orthorhombic ordered Ca0.25Sr0.75O (#31), O self-interstitial / ML-HSE06 (remark: further charges may be stable) / transition level above valence band (+1/0): 0.25 eV
Ta2Pd3Se8 (Pbam), W on Ta's site / ML-r²SCAN with HSE06 band edges (remark: further charges may be stable) / transition level above valence band (+1/0): 0.98 eV